| crystal | symmetry | theory | spectral position of the reflectivity minimum [nm] |
|---|---|---|---|
| YAuPd5 | P4/mmm | ML-r2SCAN | 593 |